# Predictions of a model fitted to DFT for materials that may not exist (not calculations)

rhombohedral Mg$_{2}$Zn$_{7}$ in R$\bar{3}$m, #166 was studied in ML-r2SCAN meta-GGA, where its B$_{0}$ equals 76 GPa. non-crystalline Al$_{7}$Ge$_{9}$As$_{26}$Te$_{58}$ was studied in ML-HSE06 hybrid DFT (remark: a learned potential made the glass), where its estimated energy gap excluding band tails equals 1.41 eV. Within ML-r2SCAN meta-GGA, triclinic Be$_{4}$Cu$_{7}$RuPt in P$\bar{1}$, #2 is found to have a B$_{0}$ of 175 GPa. Within ML-r2SCAN meta-GGA, cubic Nb$_{6}$IrSb in Pm$\bar{3}$, #200 is found to have a plasma frequency of 2.90 eV. BaNb6Pd32S22 in F-43m was studied in ML-r2SCAN meta-GGA, where its estimated band gap equals 0.00 eV. Tb2GeO4Se in Pbcm (at 300 K) was studied in ML-r2SCAN meta-GGA, where its κ$_{lat}$ without phonon-isotope scattering equals 3.04 W/(m K). A (001)-oriented surface of monoclinic Ca$_{4}$RuIr$_{2}$ in C2/m, #12 was studied in ML-r2SCAN meta-GGA, where its workfunction equals 2.57 eV. A neutral Bi-site vacancy in orthorhombic Ni$_{5}$SiBi in Cmcm, #63 (Bi-rich regime) was studied in ML-r2SCAN+rVV10, where its energy of formation equals 1.66 eV.